Rough figures, taken from calculations and perturbed at random

{"formula": "cubic Y2O3", "case": "pair made of hydrogen in an interstitial position and aluminum replacing yttrium", "xc": "approximate HSE06", "binding energy (positive if they attract) (Fermi level at mid-gap) [eV]": 0.77}